Learned estimates of DFT results for real and hypothetical materials.

ML-r²SCAN+rVV10 run on LaOCl(001) (matlockite type) covered by Cu(001) (remark: this method failed a lab check) finished: W_sep = 0.49 J m⁻²